compound; symmetry; method; hole mass [m_e]
triclinic OsClF3; #2; ML-r2SCAN+rVV10; 8.8